crystal, space group, case, theory, result
HgTa2O6, Pnma, "(010) surface, from the bulk band edges", ML-DFT-r2SCAN, ionization potential 7.3 eV
Y10Mg2Sn3Rh10, P6_3/mmc, -, ML-r2SCAN+rVV10, compression modulus 107 GPa